# Learned estimates of DFT results for materials that may not exist (not simulated directly)

ML-r²SCAN+U gives TlAu2MoF8 (R-3, rhombohedral) a splitting between the lowest CB and the next like-spin CB of 0.97 eV.